Estimates, from a fitted model

# ML-estimated volume per atom V₀ [Å³ per atom]; ML-estimated shear modulus [GPa]; ML-estimated heat conductivity [W/(m K)]
As$_{0.97}$FFeLiO$_{4}$P$_{0.03}$, 11.38 43.7 4.05
Hf$_{2}$FeO$_{5}$, 12.54 68 3.87
K4O12Si5, 15.29 27.6 2.40
P6$_{3}$/mmc Ca$_{4}$Mg$_{2}$Cu$_{3}$P$_{5}$, 19.39 47.8 3.18
Yb$_{0.25}$Bi$_{0.75}$TaO$_{4}$, 13.08 62 1.75
CeMn₅CoGe₆, 15.08 82 2.46
Cd$_{0.96}$Zn$_{0.04}$S, 24.8 18.1 8.5
SrZn$_{10.94}$Pt$_{0.06}$, 16.51 45.7 29.9
Li$_{2}$Mo$_{3}$S$_{10}$, 21.4 12.3 3.92
Ca$_{2}$Ag$_{3}$BiO$_{6}$, 15.75 25.8 2.80
La2Al9Ir3, 17.68 70 10.8
CuPtRhSe$_{4}$, 19.31 29.0 2.11
Fe3Hg3C9Cl6O11, 20.0 8.6 2.02
La$_{6}$Ge$_{3}$I$_{4.95}$Rb$_{0.05}$, 35.7 15.0 0.85
Cs$_{3}$CoC$_{6}$N$_{6}$, 21.6 10.3 1.49
CeMnSb$_{3}$S$_{7}$, 23.0 22.3 0.85
Ca$_{2}$YW$_{2}$PO$_{12}$, 12.36 42.2 2.29
CsSi$_{4}$O$_{3}$N$_{2}$H$_{4}$Br, 16.21 12.9 1.75
Rb$_{9}$Eu$_{3}$Si$_{12}$O$_{32}$F$_{2}$, 16.05 30.6 2.19
KBrH3O3F, 13.48 9.1 0.77
KGd(SO4)2, 13.14 26.5 2.64
TbTeI, 37.7 12.8 1.36
Ag$_{5}$Sm$_{4}$Si$_{4}$O$_{16}$F, 13.28 39.8 1.18
Cs$_{2}$Mn$_{8}$O$_{3}$F$_{12}$, 14.62 29.8 1.87
Sr$_{3}$P$_{3}$BrO$_{10}$, 14.87 34.9 1.49
CaPr0.0017F2, 13.60 42.8 9.5
LiSiS2H, 19.46 10.2 3.23
La2FeAlO6, 11.61 90 4.72
YNi$_{3}$Si$_{2}$, 14.02 79 18.7
YLi5Ba2B12O24, 10.71 35.3 2.19
Pd$_{4}$Cl$_{8}$O$_{9}$, 18.49 11.1 3.72
Nd1.6Ca3.4Ge4, 25.6 38.4 5.8